Provenance: each value below was estimated by a machine-learned model emulating the named method, and none was calculated or measured. Some random noise has been added.

Within ML-estimated HSE06, the pair binding energy for Zn on the B sublattice as a nearest neighbour of substitutional Ba on the B site in cubic BN (remark: all defects neutral) comes to 0.90 eV.
Going by ML-estimated HSE06, the pair binding energy (neutral charge states, negative if unbound) for rutile TiO2 containing Pd at a site normally held by Ti and Li at an interstitial site as nearest neighbours should be about 2.8 eV.
ML-estimated HSE06 puts the pairwise binding energy for a defect pair in AlN (P63mc) with Cd on the Al sublattice next to the N vacancy (remark: all defects neutral) at 5.2 eV.
Modelling one Mn atom in an interstitial position with Li at an interstitial site as its nearest neighbour in zinc-blende GaAs with ML-estimated HSE06, one finds that the binding energy (separated minus paired, all defects neutral) is about 1.1 eV.
What does ML-estimated HSE06 give for the neutral binding energy (referenced to the two isolated neutral defects, positive if pairing is favoured) of a defect pair in rutile TiO2 with the W-on-Ti substitution next to Zn occupying one Ti site? 1.8 eV.
We consider a single Sn vacancy paired with an extra B atom between lattice sites at nearest-neighbour distance in litharge-type SnO, for which the ML-estimated HSE06 neutral-pair binding energy is 3.25 eV.
For substitutional Na on the Zn site and the S monovacancy on neighbouring sites in ZnS (F-43m), we find the ML-estimated HSE06 association energy (energy released on pairing, with all species neutral) to be 4.0 eV.
The entry for Cr substituting for In paired with the Ni interstitial at nearest-neighbour distance in bixbyite In2O3 records the ML-estimated HSE06 binding energy (separated minus paired, all defects neutral) as 0.7 eV.
